crystal	functional	remark	n-type Schottky barrier [eV]
Fm-3m TiN(100) on P-3m1 La2O2Se(0001)	ML-r2SCAN+rVV10 with HSE06 band edges	this method failed a lab check	0.74